Source of all values: a machine-learned model estimating the named method's output, not calculations or measurements. Some random noise has been added.

[ML-HSE06] The binding energy (positive if they attract) (between neutral defects) for the Se_{O}–Oᵢ center in cubic scandium sesquioxide (Ia3̄, no. 206) is about 0.6 eV.
Density functional theory with ML-HSE06 puts the Eb (positive if bound) for neutral defects for O on Te's site next to S on Te's site in zinc-blende CdTe (F-43m) at about 0.1 eV.
In the case of the Hf_i–F_i center in hexagonal lanthanum sesquioxide, the association energy (isolated defects minus complex) for neutral defects from ML-HSE06 is 4.1 eV.
For a defect pair of Ge on the Al site and a Na interstitial defect in θ-aluminium oxide (C2/m), ML-HSE06 gives the binding energy for neutral defects (energy released on pairing) as -0.1 eV.
Note that the ML-HSE06 pair binding energy for neutral defects (positive means attraction) for the Au<sub>i</sub>-As<sub>S</sub> complex in cubic zinc(II) sulfide is 1.88 eV.
Density functional theory with ML-HSE06 puts the binding energy (positive means attraction) for neutral pair from neutral constituents for Zn on W's site next to interstitial C in 2H-WS2 (P63/mmc) at about 1.7 eV.
Checked the ML-HSE06 pair binding energy for neutral defects (positive means attraction) for Cl on the O site neighboring Y on the Mg site (ClO–YMg) in rock-salt MgO and got 0.2 eV.
